Estimates, from a fitted model

Columns: ML-estimated refractive index; ML-estimated melting point [kelvins]
K2HClO | 1.50 740
Pr2CuIrO6 | 2.02 1800
Sn0.95Ir0.05O2 | 2.06 2100
LaKB3ClO10 | 1.56 1000
Zn2NBr0.69I0.31 | 2.18 1300
CrLi3O8 | 1.93 690
Ca3Ge2As2O12 | 1.77 1600
NaSi3BiO8 | 1.72 1300